Cu2SnSe2O (Cc) | ML-hybrid DFT (HSE06) | estimated band gap 0.43 eV